Neural-network predictions (not calculations).

amorphous Si0.56Ba0.27La0.17O0.857N0.525 / ML-r²SCAN with HSE06's shift (remark: a learned potential made the glass; this method failed a lab check) / estimated Eg (Tauc) 4.17 eV
amorphous Hf0.72Si0.18Lu0.1O0.78N0.78 / ML-r²SCAN with HSE06's shift (remark: a learned potential made the glass; this method failed a lab check) / estimated Eg (Tauc) 3.47 eV
amorphous 48SiO2·41MgO·11ZnO / ML-r²SCAN with HSE06's shift (remark: a learned potential made the glass; this method failed a lab check) / estimated Eg (Tauc) 5.12 eV
amorphous 64SiO2·16.3B2O3·19.8SrO / ML-r²SCAN with HSE06's shift (remark: a learned potential made the glass; this method failed a lab check) / estimated Eg (Tauc) 6.88 eV
amorphous TaO1.438N0.708 / ML-r²SCAN with HSE06's shift (remark: a learned potential made the glass; this method failed a lab check) / estimated Eg (Tauc) 3.40 eV
amorphous Te0.78La0.22O1.172N0.479 / ML-r²SCAN with HSE06's shift (remark: a learned potential made the glass; this method failed a lab check) / estimated Eg (Tauc) 3.03 eV
amorphous 61HfO2·33PbO·6TiO2 / ML-r²SCAN with HSE06's shift (remark: a learned potential made the glass; this method failed a lab check) / estimated Eg (Tauc) 3.59 eV
amorphous 42.5Ta2O5·24.2Y2O3·33.3SiO2 / ML-r²SCAN with HSE06's shift (remark: a learned potential made the glass; this method failed a lab check) / estimated Eg (Tauc) 5.00 eV
amorphous Zr0.91Y0.09O0.782N0.782 / ML-r²SCAN with HSE06's shift (remark: a learned potential made the glass; this method failed a lab check) / estimated Eg (Tauc) 2.98 eV
amorphous (GeO2)0.95(SiO2)0.05 / ML-r²SCAN with HSE06's shift (remark: a learned potential made the glass; this method failed a lab check) / estimated Eg (Tauc) 4.96 eV
amorphous B18As6Se76 / ML-r²SCAN with HSE06's shift (remark: a learned potential made the glass; this method failed a lab check) / estimated Eg (Tauc) 1.72 eV
amorphous 41.8Ta2O5·45.4SrO·8.5TeO2·4.3MgO / ML-r²SCAN with HSE06's shift (remark: a learned potential made the glass; this method failed a lab check) / estimated Eg (Tauc) 4.76 eV
amorphous Ga6Si7As39Te48 / ML-r²SCAN with HSE06's shift (remark: a learned potential made the glass; this method failed a lab check) / estimated Eg (Tauc) 0.79 eV
amorphous Sb52Ag25Se23 / ML-r²SCAN with HSE06's shift (remark: a learned potential made the glass; this method failed a lab check) / estimated Eg (Tauc) 0.31 eV
amorphous 41.5Al2O3·46.2HfO2·6.9Y2O3·5.4Nb2O5 / ML-r²SCAN with HSE06's shift (remark: a learned potential made the glass; this method failed a lab check) / estimated Eg (Tauc) 4.61 eV
amorphous As37Te30S22Se11 / ML-r²SCAN with HSE06's shift (remark: a learned potential made the glass; this method failed a lab check) / estimated Eg (Tauc) 1.05 eV